# Surrogate-model predictions for possibly hypothetical materials

When amorphous (Al₂O₃)₀.₆₁₈(Ta₂O₅)₀.₂(SiO₂)₀.₁₈₂ is calculated with ML-r²SCAN (remark: a learned potential made the glass), the formation energy is -3.1 eV atom⁻¹.
We ran ML-r²SCAN on La₂NiC (No. 63) and found that its bulk modulus K is 67 GPa.
We ran an ML model of a dielectric-dependent hybrid + spin-orbit coupling on Na0.5Ag0.5TaO3/PbTiO3 on BiAl0.75Sc0.25O3(001) (remark: this method failed a lab check) and found that its valence band offset (Na₀.₅Ag₀.₅TaO₃ relative to PbTiO₃) is -0.7 eV.
When the (110) face of CdSiSb₂ (No. 122) is calculated with ML-r2SCAN+rVV10, the VBM depth below vacuum is 4.9 eV.
When the (001) face of Ga₂SiS (No. 122) is calculated with ML-RPBE, the E_ads(N) from RPBE is 0.6 eV.
We ran ML-HSE06 + spin-orbit coupling on the junction between Al₀.₆₈₇₅Ga₀.₃₁₂₅Sb and In₀.₅₆₂₅Al₀.₁₂₅Ga₀.₃₁₂₅As₀.₂₅Sb₀.₇₅ on a (001) GaAs substrate (remark: this method failed a lab check) and found that its valence band offset (Ga₀.₃₁₂₅Al₀.₆₈₇₅Sb relative to In₀.₅₆₂₅Al₀.₁₂₅Ga₀.₃₁₂₅As₀.₂₅Sb₀.₇₅) is -0.2 eV.
When the NbAu₂(101̄0) (P6/mmm)/MgSiAs₂(100) (I4̄2d) interface, lattice match 2 is calculated with ML-r2SCAN+rVV10 (remark: this method failed a lab check), the interfacial work of separation is 2.9 J/m^2.
When the (210) surface of CeAu2In (Fm-3m) is calculated with ML-r²SCAN, the E_surf is 1.0 J/m^2.